Machine-learning estimates for possibly hypothetical materials (not simulated directly):

According to ML-HSE06, monoclinic LaVO3 (lanthanum vanadium oxide) in P21/c has an estimated lowest direct bandgap of 2.60 eV. At the ML-r2SCAN level, monoclinic TaVCo2In2 intermetallic in Pm shows an estimated lowest direct bandgap of 0.62 eV. At the ML-GW (G₀W₀@r2SCAN) level, tetragonal BeZnGe2As4 in I-4 shows an estimated lowest direct bandgap of 1.51 eV. At the ML-HSE06 level, BaCuAlF6 in P-31c shows an estimated lowest direct bandgap of 3.62 eV. According to ML-r2SCAN+U+rVV10, Y2Ni2O5 in Cmcm has an estimated lowest direct bandgap of 2.73 eV. According to ML-r2SCAN+U, monoclinic Rb2PoO3 in C2/c has an estimated lowest direct bandgap of 3.48 eV. At the ML-r2SCAN level, monoclinic NaZnHf2F11 (sodium zinc hafnium fluoride) in C2/m shows an estimated lowest direct bandgap of 7.27 eV. At the ML-HSE06+D3 level, monoclinic B2Al4Te8(Te2) in Pm shows an estimated lowest direct bandgap of 1.06 eV. According to ML-HSE06, tetragonal AuHg2PCl2 in I41/amd has an estimated lowest direct bandgap of 2.24 eV. According to ML-GW (G₀W₀@r2SCAN), cubic Sr6SnO8 (strontium tin oxide) in Fm-3m has an estimated lowest direct bandgap of 4.89 eV. According to ML-HSE06, trigonal LaWMoO6 (lanthanum tungsten molybdenum oxide) in P-31c has an estimated lowest direct bandgap of 2.13 eV. According to ML-r2SCAN+rVV10, hexagonal H17C17SI8N5 in P-6m2 has an estimated lowest direct bandgap of 1.29 eV.